Surrogate-model predictions

[ML-estimated r2SCAN+rVV10] Ta2B (101) grown on Gd2BiO2 (101): work of separation per unit area = 2.57 J/m2
[ML-estimated r2SCAN+rVV10] Sb (0001) bonded to C-terminated Ti3AlC (111) (remark: this method has passed no lab check, and failed one on pairs that react): interface separation energy = 1.29 J/m2
[ML-estimated r2SCAN+rVV10] P63/mmc Tl(0001) on I41/amd Sn(100): work of separation per unit area = 0.9 J/m2
[ML-estimated r2SCAN+rVV10] CaO (100) grown on InTaO4 (010): work of separation per unit area = 0.92 J/m2